Surrogate-model predictions for materials that may not exist:

compound & symmetry & case & method & remark & result \\
\hline
MgSc2Si2O8 & P2_1/c & nitrogen substituting for oxygen (NO) & ML-HSE06 & further charges may be stable & acceptor level (-/0) above Ev 2.58 eV \\
LaTiSi2 & Cmcm & - & ML-PBEsol & - & bulk resistivity at room temperature 56 uOhm cm \\
Mn6V5NiMo & P4/mmm & neutral vanadium vacancy defect (Va_V), under vanadium-rich conditions & ML-r²SCAN & - & energy of formation 2.31 eV \\
Zn2Si2As3Sb & C2 & interstitial H, in the growth that favours it most & ML-r²SCAN+rVV10 with HSE06 band edges & further charges may be stable & defect formation energy at mid-gap 1.64 eV \\